La2In7FeBi5 (space group P4_2/ncm)
functional: ML-r²SCAN
formation energy per atom: -0.28 eV atom⁻¹